Estimates from a network trained on simulations (not first-principles results)

When Ba3Sn8Bi (P3m1) is calculated with ML-r2SCAN meta-GGA, the predicted band gap is 0.00 eV.
We ran ML-r2SCAN meta-GGA on Fe2Co5Sn (Fm-3m) and found that its predicted band gap is 0.00 eV.
We ran ML-r2SCAN+U on Eu3Mo2WO10 (P4mm) and found that its predicted band gap is 0.00 eV.
When Hf8Al19MoPt7 (C2/m) is calculated with ML-r2SCAN meta-GGA, the predicted band gap is 0.00 eV.
We ran ML-r2SCAN+rVV10 on Ca2SnGeAsPb (Cm) and found that its predicted band gap is 0.00 eV.
We ran ML-r2SCAN+rVV10 on Cu3Ni2Sb3Pd5 (P2/m) and found that its predicted band gap is 0.00 eV.
When RhPd5Pt4 (C2/m) is calculated with ML-r2SCAN meta-GGA, the predicted band gap is 0.00 eV.
We ran ML-r2SCAN+rVV10 on C4H5N9Zn (P2_1/c) and found that its predicted band gap is 4.41 eV.
When Mg2VGaCu2Au14 (P2/m) is calculated with ML-r2SCAN meta-GGA, the predicted band gap is 0.00 eV.
We ran ML-r2SCAN meta-GGA on Nb3W2Mo (Imma) and found that its predicted band gap is 0.00 eV.
We ran ML-r2SCAN meta-GGA on Sc4O3N (P-1) and found that its predicted band gap is 0.00 eV.
When Rb5TlSe4 (P2_1/m) is calculated with ML-r2SCAN+rVV10, the predicted band gap is 1.52 eV.